Machine-learning estimates, not calculations

We ran surrogate r2SCAN+rVV10 on Im-3m Nb(110) on a C2/m Sr2Ru3O10(100) substrate and found that its work of separation is 3.98 J/m².

When P-6m2 TaN(10-10) on a P63/mmc SrAgP(10-12) substrate is calculated with surrogate r2SCAN+rVV10 (remark: this method failed a lab check: work of separation), the work of separation is 1.27 J/m².